Surrogate-model predictions

Q: What does surrogate r2SCAN give for interstitial Se (Seᵢ) diffusion in monoclinic HfO₂ (net charge 0)?
A: The migration barrier is 1.8 eV.

Q: What does ML-predicted r2SCAN give for interstitial Fe (Feᵢ) diffusion in α-quartz GeO₂ (net charge 0)?
A: The migration barrier is 0.37 eV.

Task: estimate the ML-estimated r2SCAN result for interstitial Ni (Niᵢ) diffusion in tetragonal ZrO₂ (doubly positive).
Answer: migration barrier 2.25 eV

Q: What does estimated r2SCAN give for interstitial Ni (Niᵢ) diffusion in corundum Al₂O₃ (triply positive)?
A: The migration barrier is 3.42 eV.

Q: What does ML-predicted r2SCAN give for interstitial Ca (Caᵢ) diffusion in bulk 2H-WS₂ (doubly positive)?
A: The migration barrier is 1.46 eV.

Task: estimate the ML-r2SCAN result for interstitial Pd (Pdᵢ) diffusion in GaSb (net charge 0).
Answer: migration barrier 0.32 eV

Task: estimate the surrogate r2SCAN result for interstitial In (Inᵢ) diffusion in rhombohedral LiTaO₃ (triply positive).
Answer: migration barrier 2.11 eV

Q: What does surrogate HSE06 give for W migration by the interstitial mechanism in MoS2 (P63/mmc) (bulk 2H, charge +2)?
A: The migration barrier is 1.36 eV.